amorphous Si₀.₆Al₀.₄N₁.₂/monolayer MoTe₂ gate stack by ML-r2SCAN with hybrid band edges (remark: a learned potential made the glass; this method failed a lab check) => conduction-band edge of Si₀.₆Al₀.₄N₁.₂ above that of MoTe₂ 1.30 eV
double-layer RuOCl₂ by ML-r2SCAN+rVV10 (remark: this method failed a lab check) => work of adhesion (W_ad) 0.270 J/m²
Al₈C (Fmm2) by ML-r2SCAN => estimated E_g 0.00 eV
Al₀.₈₇₅Ga₀.₁₂₅P₀.₆₈₇₅Sb₀.₃₁₂₅/AlGaP (Al fraction 0.1875) on a (001) In₀.₂₀₅Ga₀.₇₉₅As substrate by ML-HSE06+SOC (remark: this method failed a lab check) => valence-band edge of Al₀.₈₇₅Ga₀.₁₂₅P₀.₆₈₇₅Sb₀.₃₁₂₅ above that of Al₀.₁₈₇₅Ga₀.₈₁₂₅P 0.12 eV